Estimated by a model fitted to DFT

a film of Sc(0001) on TiN(110) (rock salt structure) was studied in estimated r2SCAN+rVV10 (remark: this method has passed no lab check, and failed one on pairs that react), where its work of separation equals 4 J/m².
Within estimated r2SCAN+rVV10, a TaTe2(20-1)/Pd2Si(0001) junction is found to have a work of separation of 1.3 J/m².
Within estimated r2SCAN+rVV10, a CuAu(110)/ThNi2(10-11) junction is found to have a work of separation of 3.1 J/m².
Within estimated r2SCAN+rVV10, a LiZn(100)/FeRh(100) junction is found to have a work of separation of 3.4 J/m².